1. IrTe2/HfSe2 monolayer contact: ML-r2SCAN+rVV10 unrelaxed W_sep 0.28 J/m^2
2. Ir (111)/BiOI monolayer contact: ML-r2SCAN+rVV10 unrelaxed W_sep 0.59 J/m^2